Estimates, from a fitted model

For each compound: ML-estimated Debye temperature Θ_D [K]; ML-estimated thermal expansion coefficient [ppm/K]
Tb4.7223Ga0.0477S4: 280 11.9
Fe1.22Ru0.78P: 450 11.1
TiMnVW: 370 9.0
TeSi2: 250 11.7
Zr3Ge: 280 9.0
Ca2GaN: 380 17.1
MnSi0.85Zr0.15N2: 630 5.7
Ru5MgB2: 430 8.4